Machine-learning estimates, not calculations

Q: What does estimated r2SCAN+rVV10 give for tetragonal Ba2PbO4(001) with a hexagonal LiO(10-10) overlayer?
A: The interfacial work of separation is 0.82 J/m².

Q: What does estimated r2SCAN+rVV10 give for antiferroelectric PbZrO3(001) with a full-Heusler Co2FeAl(100) overlayer (remark: this method failed a lab check: work of separation)?
A: The interfacial work of separation is 2.81 J/m².

Q: What does estimated r2SCAN+rVV10 give for pyrochlore Bi2Ir2O7(110) with a MgCu2-type HfMo2(110) overlayer?
A: The interfacial work of separation is 4.9 J/m².

Q: What does estimated r2SCAN+rVV10 give for tetragonal TlInTe2(100) with an orthorhombic PtGe2(110) overlayer (remark: this method failed a lab check: work of separation)?
A: The interfacial work of separation is 0.57 J/m².

Task: estimate the estimated r2SCAN+rVV10 result for P4/mbm Nb3Si2(111) on P63/mmc Ti3Al(0001).
Answer: interfacial work of separation 4.05 J/m²

Task: estimate the estimated r2SCAN+rVV10 result for R-3m Y2C(0001) on P63/mmc AuSn(0001).
Answer: interfacial work of separation 2.93 J/m²

Task: estimate the estimated r2SCAN+rVV10 result for orthorhombic BaAg2(011) with a tetragonal Nb3Si2(100) overlayer.
Answer: interfacial work of separation 1.78 J/m²

Task: estimate the estimated r2SCAN+rVV10 result for cubic BaSnO3(100) with a tetragonal MnGa(001) overlayer (remark: this method failed a lab check: work of separation).
Answer: interfacial work of separation 2.29 J/m²

Q: What does estimated r2SCAN+rVV10 give for Tl(0001)/CaO(110) (remark: this method failed a lab check: a work of adhesion's change between two substrates)?
A: The interfacial work of separation is 0.9 J/m².

Task: estimate the estimated r2SCAN+rVV10 result for Pd(111) on Si3N4(0001) (α-silicon nitride structure) (remark: this method failed its lab check).
Answer: interfacial work of separation 1.99 J/m²

Q: What does estimated r2SCAN+rVV10 give for cubic HoTe(100) with a cubic MgPd(100) overlayer?
A: The interfacial work of separation is 2.14 J/m².

Task: estimate the estimated r2SCAN+rVV10 result for orthorhombic Li2PdO2(011) with an orthorhombic PtSi(100) overlayer (remark: this method failed a lab check: work of separation).
Answer: interfacial work of separation 1.61 J/m²

Q: What does estimated r2SCAN+rVV10 give for P21/m MoTe2(001) on P-3m1 HfTe2(0001)?
A: The interfacial work of separation is 0.28 J/m².

Q: What does estimated r2SCAN+rVV10 give for pyrite-type PtAs2(110) with a hexagonal TaB2(10-11) overlayer (remark: this method failed a lab check: work of separation)?
A: The interfacial work of separation is 2.16 J/m².

Task: estimate the estimated r2SCAN+rVV10 result for P-62m Pd2Ge(10-10) on Fm-3m Rb2O(110) (remark: this method failed a lab check: work of separation).
Answer: interfacial work of separation 1.34 J/m²

Q: What does estimated r2SCAN+rVV10 give for face-centered cubic Al(100) with a tetragonal MnPd(001) overlayer?
A: The interfacial work of separation is 4.68 J/m².